NdBeTiO4(OH) (P21/c) by ML-r2SCAN meta-GGA => modulus of rigidity (G) 70 GPa